compound & space group & functional & result \\
\hline
CaMg$_{4}$Ga$_{5}$ & P4/mmm & ML-r²SCAN & Drude plasma energy ħΩ_p 7.59 eV \\
Ga3PSe3 & Pmn21 & ML-r²SCAN & K$_{0}$ 45.6 GPa \\
TiPd2Si2 & I4/mmm & ML-r2SCAN+rVV10 & modulus of rigidity (G) 50 GPa \\
Ac$_{4}$GaSn$_{12}$Pt & P-3m1 & ML-r²SCAN & K$_{0}$ 56 GPa \\